Estimates for ideal, clean interfaces

Within ML-predicted r2SCAN+rVV10, cubic LuPd(110) on tetragonal TiAl(001) is found to have an interface separation energy of 3.38 J/m².